ML-r²SCAN predicts that K2GeW3O12 [R-3m, rhombohedral] has a mh* of 2.74 m_0.